ML estimates for possibly hypothetical materials.

formula, space group, method, estimated electronic band gap [eV]
Cs3K2NiBi12F45, R-3m, ML-r2SCAN, 0.68
Sr4(CN2)N2, Pnma, ML-r2SCAN, 1.63